Estimates, from a fitted model

Inset: KAg5O3 (P42/mnm, no. 136); ML-estimated a lattice parameter = 8.31 Å.
entry: Ca5Rh3 (I4/mcm, no. 140) | ML-estimated lattice constant a | 7.8 angstroms
Per our discussion, Sr13Gd8Ni4Pt4O37 (space group I4/m, no. 87) has an ML-estimated a lattice parameter of 7.2 Å.
The ML-estimated lattice parameter a of Pb(SbMo)3 (P63/m, no. 176) is close to 8.7 ångströms.
Per our discussion, NdLiSb2 (space group P4/nmm, no. 129) has an ML-estimated a-axis lattice constant of 4.944 Angstrom.
Here, Nd3MnS (Pm-3m) has an ML-estimated a-axis length of 2.996 Å.